Estimated by a model fitted to DFT

With ML-predicted r2SCAN+rVV10, we obtain for Ba2BiSbO6 (0001) on a t-ZrO2 (101) substrate a work of separation per unit area of 0.7 J m⁻².

With ML-predicted r2SCAN+rVV10, we obtain for LaSn3 (100) on a ScAl3 (100) substrate a work of separation per unit area of 1.8 J m⁻².

Calculations on ZrMo2 (110) on a Si (110) substrate with ML-predicted r2SCAN+rVV10 (remark: this method failed a lab check: work of separation) yield a work of separation per unit area of 4.5 J m⁻².

With ML-predicted r2SCAN+rVV10, we obtain for TiB2 (10-11) on a cubic CdSe (111)A substrate (remark: this method failed a lab check: work of separation) a work of separation per unit area of 1.2 J m⁻².

With ML-predicted r2SCAN+rVV10, we obtain for SrAg5 (0001) on an YCo5 (10-10) substrate a work of separation per unit area of 2.8 J m⁻².

Calculations on HoTl (100) on an ErMg (111) substrate with ML-predicted r2SCAN+rVV10 yield a work of separation per unit area of 2.4 J m⁻².

Calculations on C2/c Cu6Sn5(001) on R-3m NaN3(01-12) with ML-predicted r2SCAN+rVV10 (remark: this method failed a lab check: work of separation) yield a work of separation per unit area of 0.5 J m⁻².

Calculations on I4/mcm CuAl2(110) on I41/amd Mg2NF(100) with ML-predicted r2SCAN+rVV10 (remark: this method failed a lab check: work of separation) yield a work of separation per unit area of 1.3 J m⁻².

With ML-predicted r2SCAN+rVV10, we obtain for Fd-3m HfMo2(110) on Fm-3m ZrB12(100) a work of separation per unit area of 5.3 J m⁻².

Calculations on Cmcm TaB(001) on Fm-3m Ir(110) with ML-predicted r2SCAN+rVV10 yield a work of separation per unit area of 6.1 J m⁻².

With ML-predicted r2SCAN+rVV10, we obtain for Ir3Si (001) on a CaGeN2 (110) substrate (remark: this method failed a lab check: work of separation) a work of separation per unit area of 2.7 J m⁻².

Calculations on PtSn (10-11) on a PdTe (10-10) substrate with ML-predicted r2SCAN+rVV10 yield a work of separation per unit area of 1.5 J m⁻².